Estimates from a network trained on simulations

PbSnO3/BaZr0.25Ti0.75O3 on BaZr0.75Sn0.25O3(001) by an ML model of a dielectric-dependent hybrid+SOC (remark: this method failed a lab check) → valence band offset of the first layer with respect to the second layer 0.29 eV
glassy Si₀.₈₇Ta₀.₀₈Ti₀.₀₅O₁.₀₄N₀.₆₇ by ML-HSE06 (remark: a learned potential made the glass) → estimated bandgap energy with band tails included 3.19 eV
Ca₃V₂O₈ (tricalcium divanadate) (R-3m) by ML-r²SCAN → formation energy per atom -3.10 eV/atom
C₉H₁₁ClMnN₆ (P2₁3) by ML-r²SCAN+rVV10 → bulk elastic modulus 15.4 GPa